La20Mg5FeGe15 (C2/m) / ML-DFT-r2SCAN / predicted band gap: 0.00 eV
ScMoN3 (P21/m) / ML-DFT-r2SCAN / hole mass: 1.18 m_e
Ti5CoGa4 (P4/mmm) / ML-DFT-r2SCAN / plasma frequency: 3.33 eV
Ti2NiAg3Pd (C2) / ML-DFT-r2SCAN / plasma frequency: 2.69 eV
HfSc2AgBiS6(211) surface (Imma) / ML-r2SCAN+rVV10 / surface energy: 0.68 J/m²
Sr4Mg8Zn9Sb3 (Cccm) / ML-DFT-r2SCAN / plasma energy in r2SCAN: 2.83 eV
W5Re2C7 (Amm2) / ML-DFT-r2SCAN / energy of formation: -0.11 eV per atom
In0.0625Ga0.9375P/AlAs interface, coherently strained to (001)-oriented In0.8125Al0.1875As / ML-HSE06+SOC (remark: this method failed a lab check) / electron barrier from the first layer into the second: 0.32 eV
ZrO2 (100) [P42/nmc] grown on CaO (100) [Fm-3m] / ML-r2SCAN+rVV10 with HSE06 band edges / valence offset (film less substrate): -0.49 eV
NaErO2 (C2/c), point defect N(O) / ML-r2SCAN with HSE06 band edges (remark: further charges may be stable; 4f levels left out) / transition level above valence band (0/-1): 2.54 eV
amorphous Zr-Li-C alloy (25 at.% Li and 5 at.% C, balance Zr) / ML-DFT-r2SCAN (remark: a learned potential made the glass; the modulus is about 15% above a fully relaxed glass's) / Young's modulus: 58 GPa
ErSi on top of Ge (001) / ML-DFT-r2SCAN / interface energy: 0.17 J/m²
In (101) on K-terminated KMgF3 (001) / ML-r2SCAN+rVV10 with HSE06 band edges / electron barrier: 4.47 eV
Mg2GaVN4(100) surface (I-4) / ML-DFT-r2SCAN / ionization potential: 4.68 eV
YbCu2Bi8As (P3m1) / ML-rev-vdW-DF2 / predicted band gap: 0.00 eV
SrSnF4 (P4/nmm) / ML-DFT-r2SCAN / hole mass: 2.41 m_e